Surrogate-model predictions

Task: estimate the ML-predicted r²SCAN+rVV10 result for the tetragonal TaO2(110)/tetragonal Ta2Ni(110) interface.
Answer: W_sep 3.3 J/m^2

Q: What does ML-predicted r²SCAN+rVV10 give for R-3m Ba2PCl(0001) on R-3m Sr2NI(0001)?
A: The W_sep is 0.7 J/m^2.

Task: estimate the ML-predicted r²SCAN+rVV10 result for the CrB-type NiB(010)/monoclinic In2Ge2O7(010) interface (remark: this method failed a lab check: work of separation).
Answer: W_sep 1.2 J/m^2

Task: estimate the ML-predicted r²SCAN+rVV10 result for the B2 VTc(100)/cubic PdCu3(100) interface.
Answer: W_sep 4.2 J/m^2

Task: estimate the ML-predicted r²SCAN+rVV10 result for the orthorhombic PdSi(011)/trigonal Tm2O2S(01-11) interface (remark: this method failed a lab check: work of separation).
Answer: W_sep 1.4 J/m^2

Task: estimate the ML-predicted r²SCAN+rVV10 result for I4/mcm Fe2B(001) on Fm-3m Cs2TeCl6(100) (remark: this method failed a lab check: work of separation).
Answer: W_sep 0.4 J/m^2

Q: What does ML-predicted r²SCAN+rVV10 give for the tetragonal WSi2(001)/tetragonal InGaAs2(001) [zincblende (100)] interface (remark: this method failed a lab check: work of separation)?
A: The W_sep is 1.4 J/m^2.

Q: What does ML-predicted r²SCAN+rVV10 give for the C15 HfMo2(110)/L12 VIr3(110) interface?
A: The W_sep is 6.4 J/m^2.